These notes report only estimates from a machine-learned model of what the named methods would give, not calculations or measurements. Some random noise has been added.

Checked the ML-HSE06 neutral binding energy (referenced to the two isolated neutral defects, positive if pairing is favoured) for the first-neighbour pair formed by a single P atom replacing O and one Ag atom in place of a host Ti atom in rutile TiO2 and got 4.53 eV.
The ML-r2SCAN number for the interfacial work of separation of Si-ended La2SiO5(010) (X1 oxyorthosilicate structure) coated with Ru(0001), with 4.8 N atoms per square nanometre at the boundary (remark: not checked against measurements) is about 0.6 J/m².
Question: For Mg substituting for Si at the interface between ZrVSi and Si(001) (remark: an idealized interface), what is the segregation energy (negative when the best interface site is more stable than a site inside the semiconductor) in ML-r2SCAN? Answer: -1.5 eV.
Here the pairing energy (isolated neutral defects minus neutral pair, positive if bound) for a complex of an extra H atom between lattice sites and the O interstitial at nearest-neighbour separation in hafnon, HfSiO4 is given by ML-HSE06 as 2.9 eV.
With ML-HSE06, the neutral-pair binding energy (positive when the pair is more stable than its separate neutral parts) for W at a site normally held by Hf and substitutional P on the O site in adjacent positions in the HfO2 (P21/c) lattice is 1.9 eV.
The binding energy of the added interstitial for the Cr_i defect held at the dopant-decorated vacancy Se2V in silicon (remark: all defects neutral), according to ML-HSE06, is 1.6 eV.
Note that the ML-HSE06 pair binding energy (energy of the isolated neutral defects minus that of the neutral pair) for the Fe-on-Si substitution in the first coordination shell of Cr occupying one Si site in SiGe is 0.7 eV.
Checked the ML-HSE06 pair binding energy (neutral charge states, negative if unbound) for a defect pair in SiGe (F-43m) with the Ge monovacancy next to the Au-on-Si substitution and got about 1.3 eV.
If you need the relaxed work of adhesion for a film of Bi(0001) on B-ended aluminium diboride-type ZrB2(0001) with B impurities at 7.1e14 cm⁻² at the interface (remark: not checked against measurements), ML-r2SCAN gives 0.09 J/m2.
ML-r2SCAN interfacial dopant segregation energy for C on the Si sublattice at the Tm (hcp)/SiGe(110) interface (remark: an idealized interface): about -1.8 eV.
ML-r2SCAN predicts the work of adhesion (energy per area to part the interface into relaxed surfaces, leaving the impurity where the energy is lower) for the Y(0001)/tetragonal zirconia-type ZrO2(001) stack with 7.7 atoms/nm² of Ti between the layers (remark: not checked against measurements) to be 2.1 J/m2.
